Q: What does ML-PBEsol give for GaV4 (I4/m, No. 87)?
A: The electron-phonon resistivity at 300 K is 75 uOhm cm.

Q: What does ML-r2SCAN give for amorphous ZrO2 covered by NbIn (remark: a learned potential made the glass)?
A: The unrelaxed work of separation is 0.77 J m-2.

Q: What does ML-r2SCAN+rVV10 give for SbSn2SrTbTe6 (P-1, No. 2)?
A: The shear modulus μ is 21.1 GPa.

Task: estimate the ML-r2SCAN result for AsIn4P3Si4Sn4 (Pna21, No. 33).
Answer: electronic contribution to the dielectric constant from r2SCAN 12.7

Task: estimate the ML-r2SCAN with HSE06 band edges result for the ZrC/GaN (10-10) contact (remark: this method failed a lab check).
Answer: φ_Bn 0.79 eV

Q: What does ML-r2SCAN give for BaO12Ru6 (P4/n, No. 85)?
A: The bulk elastic modulus is 148 GPa.

Task: estimate the ML-r2SCAN+rVV10 result for a neutral tin vacancy in OsSnTh2 (P4/mmm, No. 123) (Sn-rich growth conditions).
Answer: E_f 1.86 eV

Q: What does ML-r2SCAN give for a dilute Mg impurity in Hf (P6/mmm, No. 191)?
A: The enthalpy of solution from the pure element is 0.43 eV.

Task: estimate the ML-r2SCAN+rVV10 with HSE06 band edges result for 1L WS2 on a VN (100) electrode (remark: this method failed a lab check).
Answer: φ_Bn 0.30 eV

Task: estimate the ML-r2SCAN result for AuBaFS (Cmme, No. 67).
Answer: static ε_r 11.1

Task: estimate the ML-r2SCAN+rVV10 result for C14H12At2N2 (P21/c, No. 14).
Answer: conduction-band effective mass 3.8 m0

Q: What does ML-r2SCAN+rVV10 with HSE06 band edges give for Cmc21 SrBi2Ta2O9(100) on P42/mnm SnO2(100)?
A: The valence-band edge of SrBi2Ta2O9 above that of SnO2 is 0.49 eV.

Q: What does ML-r2SCAN+rVV10 with HSE06 band edges give for a Pnma YAlO3 (100)/P2/c ScNbO4 (110) stack?
A: The valence-band edge of YAlO3 above that of ScNbO4 is -0.05 eV.

Q: What does an ML model of a dielectric-dependent hybrid + SOC give for the BaSnO3/SrHfO3 heterojunction, strained to PrScO3 (001) (remark: this method failed a lab check)?
A: The conduction-band edge of SrHfO3 above that of BaSnO3 is 3.04 eV.

Task: estimate the ML-HSE06 result for Si vacancy in InAlSi2O6 (I41/a) (remark: further charges may be stable).
Answer: (1+/0) charge transition level above the VBM 0.96 eV

Q: What does ML-r2SCAN give for CdMgO15Si5Zn3 (P-1, No. 2)?
A: The predicted band-gap energy is 3.91 eV.

Q: What does ML-r2SCAN give for ClLi2N3O4 (P1, No. 1)?
A: The effective mass of holes is 6.8 m0.

Q: What does ML-r2SCAN give for AgIn3O12Si3Tl2 (Cc, No. 9)?
A: The lattice contribution to the thermal conductivity at 300 K (directional average, single isotope per element, r2SCAN + BTE) is 1.00 W/m-K.

Task: estimate the ML-r2SCAN+rVV10 result for melt-quenched amorphous (Ga2O3)0.424(SnO2)0.485(In2O3)0.091 (remark: a learned potential made the glass).
Answer: E 125 GPa

Q: What does ML-HSE06 give for Al3Ba2O8Sm (Pnma, No. 62) (remark: 4f levels left out)?
A: The predicted band-gap energy is 5.67 eV.

Q: What does ML-r2SCAN give for the (011) facet of InLaO3 (Imma, No. 74)?
A: The ionization energy is 5.31 eV.

Task: estimate the ML-r2SCAN+rVV10 with HSE06 band edges result for an aluminum substitutional on zirconium in O8W2Zr (C2/m, No. 12) (remark: further charges may be stable).
Answer: (0/1-) charge transition level above the VBM 1.21 eV

Task: estimate the ML model of a learned potential result for melt-quenched amorphous As38Sb17S45.
Answer: volumetric mass density 3.76 g/cm3

Q: What does ML-HSE06 + SOC give for the Zn0.625Mg0.375S0.875Te0.125/Hg0.25Zn0.1875Mg0.5625S heterojunction, strained to GaAs (110) (remark: this method failed a lab check)?
A: The conduction-band edge of Hg0.25Zn0.1875Mg0.5625S above that of Zn0.625Mg0.375S0.875Te0.125 is -0.53 eV.